Estimated by a model fitted to DFT

Q: What does ML-estimated HSE06 give for N at a site normally held by O in the first coordination shell of Nb on the Al sublattice in α-Al2O3 [R-3c] (remark: shallow levels aren't counted)?
A: The ε(+1/0) − E_V is 4.68 eV.